Approximate values: calculated results with some random noise added.

If approximate PBE0 is used for substitutional Ba on the Hf site next to substitutional Y on the Hf site in baddeleyite-type HfO₂ (remark: Ba_Hf–Y_Hf(0) has rearranged away from the named sites; the host may rearrange around Ba_Hf–Y_Hf(0); Ba_Hf–Y_Hf(-1) has rearranged away from the named sites; the host may rearrange around Ba_Hf–Y_Hf(-1)), the resulting (0/-1) charge transition level above the VBM is about 1.39 eV.
System: diffusion of the Sn_{Zn}-V_{Zn} complex in wurtzite ZnO (q=0); functional: approximate r²SCAN; migration barrier within the (0 0 1) plane: about 2.26 eV.
Modelling Sb diffusing interstitially in α-quartz GeO₂ (q=+3) with approximate HSE, one finds that the barrier to migration in the [0 0 1] direction is 0.91 eV.
Applied to substitutional Mg on the Zr site next to substitutional Mg on the Zr site in monoclinic ZrO₂ (remark: the host may rearrange around Mg_Zr–Mg_Zr(0)), approximate HSE gives the binding energy (positive = bound) for neutral pair from neutral constituents as about 1.15 eV.
The approximate r2SCAN (VASP, relaxed) data give the electron Schottky barrier shift ΔφBn for substitutional B on Si site 8 of plane 4, with 4 Si nearest neighbors, in wide sample 7 of an amorphous Ti₀.₅₀Si₀.₅₀ contact to Si as about 0.46 eV.
Approximate r²SCAN | substitutional Tl on Ge or Si sites at the Si/Si₀.₇₅Ge₀.₂₅(001) heterointerface (incorporated dose: 1.66x10^14 at/cm2) (remark: the alloy is an ordered stand-in) | partitioning energy (bulk Si minus bulk Si₀.₇₅Ge₀.₂₅) | 0.11 eV
What does approximate PBE0 give for the binding energy (positive = bound) for (N_{O}-N_{O})⁺³ formed from N_{O}⁺¹ + N_{O}⁺² of N on O's site next to N on O's site in monoclinic HfO2 (P21/c)? 3.6 eV.
